Output of a DFT surrogate for materials that may not exist

formula & space group & case & method & remark & result \\
\hline
Cu₀.₉Si₀.₁O₁.₁ on a GaAs substrate & - & - & ML-r2SCAN with hybrid band edges & a learned potential made the glass; this method failed a lab check & conduction band offset (CBO, the insulator minus the semiconductor) 0.7 eV \\
SnTiO₃ & P2₁/m, No. 11 & O-site F, in the growth that favours it most & ML-r2SCAN+rVV10 with HSE06 band edges & further charges may be stable & formation energy for EF in the middle of the band gap 0.4 eV \\
NbLaRa₂O₆(021) surface & C2/m, No. 12 & from the bulk band edges & ML-HSE06 hybrid DFT & - & E_vac − E_VBM 5.0 eV \\
Ag₃SrSb₂ & P3̄m1, No. 164 & - & ML-r2SCAN meta-GGA & - & predicted band gap 0.0 eV \\